Formula	Space group	System	Method	Remark	Result
orthorhombic Y7Ga2Se2	Imm2	Ga vacancy diffusion, path: the easiest	ML-r2SCAN on a learned potential's paths	-	migration barrier 2.20 eV
β-AlGaO3/β-Ga1.5In0.5O3 heterojunction, (−201) orientation, at the in-plane lattice constant of β-Ga2O3	-	-	an ML model of a dielectric-dependent hybrid with spin–orbit coupling	this method failed a lab check	hole barrier from the first layer into the second -0.49 eV
triclinic Sr2Zn2Ga2Pb2O11(010) surface	P-1	-	ML-r²SCAN	-	ionization potential 5.88 eV
TiP2O7	P21	-	ML-r²SCAN	-	hole mass 6.3 m_e
glassy SiO2–Y2O3–MgO (57.7 mol% SiO2, 22.7 mol% Y2O3, 19.6 mol% MgO)	-	-	ML-HSE	a learned potential made the glass	estimated gap with tail states 5.63 eV
rhombohedral K2MnGe3O8	R-3m	-	ML-r2SCAN+U	-	mean electron effective mass 0.38 electron masses
R-3m CdCN2(01-12) on Fm-3m BaO(100)	-	-	ML-r2SCAN+rVV10	this method failed a lab check	work of separation 0.58 J/m²
monoclinic Cu2B2SeS3	C2	N replacing S (N_{S}), growth conditions giving the lowest defect formation energy	ML-r2SCAN with HSE06 band edges	further charges may be stable	formation energy with Fermi level in mid gap 2.07 eV
amorphous SiO2/HfO2 with a mixed-oxide dipole layer (75% Sc, 25% Ge)	-	-	ML-r²SCAN	a learned potential made the glass; this method failed a lab check; the HfO2 is largely crystalline	threshold shift -0.119 V
monoclinic Zr(AsO4)F	P2_1/c	-	ML-r²SCAN	-	shear modulus 53 GPa
tetragonal Ba12Zn6NiRh2Au3	P4/mbm	-	ML-HSEsol	-	formation energy -0.32 eV per atom
orthorhombic SrMn2HgF8	Pmmm	-	ML-r²SCAN	-	mean electron effective mass 0.63 electron masses
KLiCeO3	C2/c	-	ML-r²SCAN	-	shear modulus 32.2 GPa
Si0.15625Ge0.84375/Si0.03125Ge0.96875 on Ge(110)	-	-	ML-HSE06 with spin–orbit coupling	this method failed a lab check	electron barrier from the first layer into the second -0.01 eV
YSe/3C-SiC (110) Schottky junction	-	-	ML-r2SCAN with HSE06 band edges	this method failed a lab check	electron barrier 0.87 eV
In5Cu2Pd7Ru6W	Cmmm	-	ML-r²SCAN	-	plasma frequency 3.19 eV